According to ML-r2SCAN, quasi-harmonic to first order, BaO (space group Fm-3m, No. 225) has a direction-averaged linear expansion coefficient α_L(300 K) computed with the r2SCAN functional of 16 10⁻⁶/K.

According to ML-r2SCAN+rVV10, quasi-harmonic to first order, MgZnTe2 (space group Cmcm, No. 63) has a direction-averaged linear expansion coefficient α_L(300 K) computed with the r2SCAN functional of 7 10⁻⁶/K.

At the ML-r2SCAN, quasi-harmonic to first order level, TbIr6Cu4 (space group R-3m, No. 166) shows a direction-averaged linear expansion coefficient α_L(300 K) computed with the r2SCAN functional of 8 10⁻⁶/K.

According to ML-r2SCAN+rVV10, quasi-harmonic to first order, CsIn3P2Se2 (space group P-4m2, No. 115) has a direction-averaged linear expansion coefficient α_L(300 K) computed with the r2SCAN functional of 8 10⁻⁶/K.

At the ML-r²SCAN level, Hf9GeSi4 (space group I4/mcm, No. 140) shows an orientation-averaged linear expansion coefficient α(300 K) of 8 10⁻⁶/K.

At the ML-r2SCAN, quasi-harmonic to first order level, GdNiGe2 (space group Cmcm, No. 63) shows a direction-averaged linear expansion coefficient α_L(300 K) computed with the r2SCAN functional of 12 10⁻⁶/K.

According to ML-r²SCAN, LiIrAl2 (space group Fm-3m) has an orientation-averaged linear expansion coefficient α(300 K) of 11 10⁻⁶/K.

At the ML-r2SCAN, quasi-harmonic to first order level, RhPt2Al3 (space group P4/mmm, No. 123) shows a direction-averaged linear expansion coefficient α_L(300 K) computed with the r2SCAN functional of 11 10⁻⁶/K.

According to ML-r2SCAN, quasi-harmonic to first order, ScTiN2 (space group R-3m) has a direction-averaged linear expansion coefficient α_L(300 K) computed with the r2SCAN functional of 7 10⁻⁶/K.

At the ML-r²SCAN level, ScMoO2 (space group C2/c, No. 15) shows an orientation-averaged linear expansion coefficient α(300 K) of 6 10⁻⁶/K.

At the ML-r2SCAN, quasi-harmonic to first order level, PdCoAs (space group P-3m1, No. 164) shows a direction-averaged linear expansion coefficient α_L(300 K) computed with the r2SCAN functional of 14 10⁻⁶/K.

According to ML-r²SCAN, Y40B3P2Pt20 (space group Immm, No. 71) has an orientation-averaged linear expansion coefficient α(300 K) of 10 10⁻⁶/K.

According to ML-r²SCAN, Li4La16Nb10C7 (space group R-3m, No. 166) has an orientation-averaged linear expansion coefficient α(300 K) of 9 10⁻⁶/K.

At the ML-r2SCAN, quasi-harmonic to first order level, TaCO4 (space group P21/c, No. 14) shows a direction-averaged linear expansion coefficient α_L(300 K) computed with the r2SCAN functional of 4 10⁻⁶/K.

According to ML-r2SCAN, quasi-harmonic to first order, LaAu2ZnGe (space group I-4m2, No. 119) has a direction-averaged linear expansion coefficient α_L(300 K) computed with the r2SCAN functional of 15 10⁻⁶/K.

According to ML-r²SCAN, Zr2Nb9V4W9 (space group Imma, No. 74) has an orientation-averaged linear expansion coefficient α(300 K) of 6 10⁻⁶/K.